Surrogate-model predictions

Crystal  Functional  Remark  Work of separation W$_{sep}$ [J/m²]
interface between CoAl(110) and CuAl2-structured Ta$_2$B(101)  ML-predicted r²SCAN+rVV10  this method has passed no lab check, and failed one on pairs that react  4.3
BaZnF$_4$(010) [Cmc2$_1$] on an AlO$_2$H(100) [Pnma] substrate  ML-predicted r²SCAN+rVV10  -  0.9
Fm-3m NaCl(110) on Pbca ZnAs(010)  ML-predicted r²SCAN+rVV10  -  0.4